# Output of a DFT surrogate for possibly hypothetical materials (not calculations)

formula  space group  system  method  remark  result
Cs3K2Li6SnI15  P-1  -  ML-r²SCAN+rVV10  -  incompressibility 12.8 GPa
amorphous Fe₀.₆₇Co₀.₂B₀.₀₈Ni₀.₀₅  -  -  ML-r2SCAN meta-GGA  a learned potential made the glass  formation energy relative to the pure elements 0.07 eV atom⁻¹
film of ZrO₂ (110) (Pca2₁) on MgSiAs₂ (110) (I-42d)  -  -  ML-r²SCAN+rVV10 with HSE06 band edges  -  valence band discontinuity ΔE_v (positive if higher in the film) -3.57 eV
MoAl5 on InAs(001)  -  -  ML-r2SCAN meta-GGA  -  specific interface energy γ_i 0.99 J m-2
SrLa2Ta2N6  P321  -  ML-r2SCAN meta-GGA  -  estimated band-gap energy 1.36 eV
NaLiZrS3  Cmcm  -  ML-HSE06 hybrid DFT  -  estimated band-gap energy 2.14 eV
amorphous Se₀.₇₄Ge₀.₁₇Sb₀.₀₉  -  -  ML-r²SCAN+D3  a learned potential made the glass  estimated E_g (without band tails) 1.62 eV
NaZn₂AgO₃  P2₁/c  -  ML-HSE06 hybrid DFT  -  estimated band-gap energy 2.05 eV
PtSiO₄  Imma  -  ML-r2SCAN meta-GGA  -  shear modulus 77 GPa
Li₄TaNb₃O₁₂  R3  point defect F_O  ML-HSE06 hybrid DFT  further charges may be stable  ε(0/+1) − E_v 4.35 eV
ordered SiSe₀.₂S₁.₈  P-4  (001) facet  ML-r2SCAN meta-GGA  -  surface energy σ 0.18 J m-2
caesium ozonide  P2₁  -  ML-HSE06 hybrid DFT  -  estimated band-gap energy 3.12 eV
PdCu contact on O-terminated diamond (111)  -  -  ML-r2SCAN meta-GGA  -  specific interface energy γ_i -1.08 J m-2
Tm₂In₃Ni₂  Fmmm  -  ML-r2SCAN meta-GGA  -  intraband plasma frequency 3.73 eV
amorphous Si64Al22Ta14 oxide  -  -  ML-r2SCAN meta-GGA  a learned potential made the glass  estimated bandgap energy with band tails included 3.88 eV
TiLa₂TeO₇  P2₁/c  -  ML-r2SCAN meta-GGA  -  shear modulus 42.7 GPa
Ba₂SiBiO₆  Fm-3m  -  ML-r2SCAN meta-GGA  -  shear modulus 89 GPa
V₃Sn contact on CdSe (10-10)  -  -  ML-r²SCAN with HSE06 band edges  this method failed a lab check  Φ_Bn -0.12 eV
NaTiO(BO₃)  Pnma  point defect Oᵢ  ML-r²SCAN with HSE06 band edges  further charges may be stable  ε(0/+1) − E_v 1.37 eV
In₆Sn₅  I4/mmm  -  ML-r2SCAN meta-GGA  -  estimated band-gap energy 0.00 eV
Y₂GaSe  P6₃/mmc  neutral point defect V_Se, Se-rich limit  ML-r²SCAN+rVV10  -  formation energy E_f 5.02 eV
SrLa₂WO₇  P-1  Sr vacancy (V_Sr) diffusion, ion charge: 2, path: the easiest  ML-HSE06 on a learned potential's paths  -  migration barrier 1.56 eV
BaLaAsP  R3m  (10-14) surface  ML-RPBE  -  ΔE_CH₃* (RPBE) 0.60 eV
Ta₂CuC  P6₃/mmc  -  ML-r2SCAN meta-GGA  -  orientation-averaged linear expansion coefficient α(300 K) 6.8 ppm/K
K₀.₅Ag₀.₅Ta₀.₇₅Nb₀.₂₅O₃/LaScₓIn₁₋ₓO₃ (x = 0.75) (substrate: PrScO₃(001))  -  -  an ML model of a dielectric-dependent hybrid+SOC  this method failed a lab check  conduction band discontinuity ΔE_c (positive if higher in the second layer) 2.95 eV
Hf3Ti2In3  P63/mcm  (10-10) surface  ML-r2SCAN meta-GGA  -  surface energy σ 1.56 J m-2
Ge (110) (Fd-3m)/Hf₃AlN (001) (Cmcm) interface  -  -  ML-r²SCAN+rVV10  this method failed a lab check  ideal work of separation (W_sep) 2.70 J m-2
Al2Co2Ge2Pd3Au  P-4m2  -  ML-r2SCAN meta-GGA  without LO-TO splitting  highest phonon wavenumber at q = 0 (without LO–TO splitting) 295 cm-1
Rb2MgBeBr6  Amm2  (031) surface  ML-r2SCAN meta-GGA  -  surface energy σ 0.15 J m-2
CdInPS  R3m  -  ML-r²SCAN+rVV10  -  hole effective mass 0.53 m_0
Ca₄NiBa₃  Pmm2  -  ML-r2SCAN meta-GGA  -  estimated band-gap energy 0.00 eV
AlAs/Si0.40625Ge0.59375 on GaP(110)  -  -  ML-HSE06+SOC  this method failed a lab check  conduction band discontinuity ΔE_c (positive if higher in the second layer) 0.22 eV